Surrogate-model predictions

Fdd2 Ba3P4(010) on Immm Li2PdO2(001) by estimated r²SCAN+rVV10 → work per unit area to separate the interface into two free surfaces 0.7 J/m^2
Fm-3m Co2MnSn(100) on Pnma Sb2Se3(101) by estimated r²SCAN+rVV10 (remark: this method failed a lab check: work of separation) → work per unit area to separate the interface into two free surfaces 2.2 J/m^2